Approximate values from a learned model for real and hypothetical materials (not simulated directly):

We ran ML-r2SCAN+rVV10 on ScCdO2Br [P21/m] and found that its stiffness matrix element C66 is 30 GPa.
When CoAlO2 [Pna21] is calculated with ML-HSE, the net magnetization is 0.00 μB/atom.
We ran ML-r²SCAN on CaZnSi [Pmmm] and found that its largest intraband plasma frequency is 3.5 eV.
We ran ML-r2SCAN+rVV10 with HSE06 band edges on Pnma MoO3(100) on R-3m MgB9N(0001) and found that its conduction band offset (film relative to the substrate) is -1.1 eV.
When CsLaZnS3 [Cmcm] is calculated with ML-r2SCAN+rVV10 shifted to the HSE06 gap, the estimated absorption onset energy minus bandgap is 0.13 eV.
We ran ML-r²SCAN on Gd2N3H3 [Pnma] and found that its estimated lowest direct bandgap is 2.0 eV.
When Ba2Zn2O2TeSe [P3m1] is calculated with ML-r²SCAN, the maximum piezoelectric energy-harvesting figure of merit (FOM) is 1.1 GPa.
When LuSc3Al8Pd2 [Immm] is calculated with ML-r²SCAN, the wavelength at the reflectance minimum is 453 nm.
We ran ML-r²SCAN on Ca3MoO6 [R-3] and found that its maximum phonon gap is 53 1/cm.
We ran ML-r²SCAN on Sr2Ca2Al6SbAu8 [P4/nmm] and found that its optical reflectivity R at 650 nm is 65 %.
When K3Y3PaSe8 [R-3m] is calculated with ML-r2SCAN+rVV10 shifted to the HSE06 gap, the n_o(589 nm) is 2.3.
We ran ML-r²SCAN on LaMnRu [Imma] and found that its imaginary dielectric function ε_2 (interband only) at 1.5 eV is 31.